About these data: all values are estimated by a machine-learned model of the named method and are neither calculated nor measured. Some random noise has been added.

The ML-HSE06 value of the Eb for neutral pair from neutral constituents (energy cost of separating the pair) for the Si-Sc pair (Si_C–Sc_C) in diamond (C) is -0.81 eV.
ML-HSE06 predicts the binding energy (positive if they attract) (between neutral defects) for the N<sub>O</sub>-Nb<sub>i</sub> complex in rhombohedral LaAlO<sub>3</sub> (R-3c, No. 167) to be about 4.44 eV.
With the ML-HSE06 functional, the defect-defect binding energy for 1L-MoTe2 containing the Zr adatom and As occupying one Mo site as nearest neighbours (remark: all defects neutral) works out to 3.2 eV.
In ML-HSE06, the association energy for neutral defects (> 0 is attractive) associated with a nearest-neighbor Zn_{Cd}–Nbᵢ pair in cadmium telluride is about 0.64 eV.
Evaluating the binding energy for neutral defects (energy cost of separating the pair) for the titanium–yttrium complex (Ti_Ce–Y_Ce) in fluorite ceric oxide with ML-HSE06 gives 1.0 eV.
Property: binding energy (neutral defects, > 0 is attractive); system: Au on Ga's site next to C on Ga's site in wurtzite GaN (P63mc); ML-HSE06 value: about 3.21 eV.
When the S–Re complex (Sᵢ–Re_Al) in rhombohedral LaAlO₃ (R-3c, rhombohedral) is treated with ML-HSE06, the binding energy E_b (neutral defects, energy cost of separating the pair) is 2.2 eV.
With exchange and correlation described by ML-HSE06, the pair binding energy (neutral pair from neutral constituents, energy released on pairing) for the complex formed by a substitutional silicon impurity at the scandium site and a substitutional titanium impurity at the scandium site (Si_Sc–Ti_Sc) in cubic Sc2O3 (#206) is about 0.15 eV.
In this work, the association energy (energy released on pairing, with all species neutral) for one vanadium atom adsorbed on the sheet in the first coordination shell of the Cl_S substitutional defect in 1L-WS2 at the ML-HSE06 level is 3.0 eV.
